In place of calculations or measurements, all entries below give a machine-learned model's estimate of what the named method would yield. Some random noise has been added.

For an interstitial Ni atom in the first coordination shell of a single H interstitial in SiGe (F-43m), surrogate HSE06 gives the neutral binding energy (referenced to the two isolated neutral defects, positive if pairing is favoured) as 1.9 eV.
Property: binding energy of the added interstitial; system: the complex formed when the Pt interstitial joins the Be4V cluster in silicon (remark: all defects neutral); surrogate HSE06 value: 2.87 eV.
The table lists the surrogate HSE06 binding energy (cost of moving the two defects far apart, all species neutral) for the Ta_Si substitutional defect directly beside a single Nb atom replacing Si in silicon as 2.7 eV.
The binding energy (drop in energy from two distant neutral defects to one neutral pair) for SiGe (F-43m) containing the Co_i defect and Na substituting for Si as nearest neighbours, according to surrogate HSE06, is about 1.9 eV.
For an interstitial O atom trapped by the vacancy-centred B2V cluster in Ge (Fd-3m), the surrogate HSE06 sequential binding energy (energy with which the preformed neutral cluster holds one further neutral interstitial) is about 3.8 eV.
Using surrogate HSE06, we find that the total complex binding energy (summed formation energies of the neutral constituents minus that of the neutral cluster) for a dopant-vacancy complex of composition Sb3V in germanium is 4.37 eV.
In surrogate HSE06, the interstitial trapping energy associated with a vacancy with two B on neighbouring lattice sites in Ge (Fd-3m) with an interstitial Cl atom attached (remark: all defects neutral) is 4.09 eV.
According to surrogate HSE06, the total vacancy-dopant binding energy for the dopant-decorated vacancy SeAlV in germanium (remark: all defects neutral) equals about 3.2 eV.
We report the surrogate HSE06 pair dissociation energy (energy needed to split the neutral pair into isolated neutral defects) for a defect pair in germanium with Ga on a host lattice site next to an interstitial Na atom as 1.1 eV.
In this work, the total binding energy for a cluster of one In and three Al substituted next to a vacancy in Si (Fd-3m) (remark: all defects neutral) at the surrogate HSE06 level is 5.24 eV.
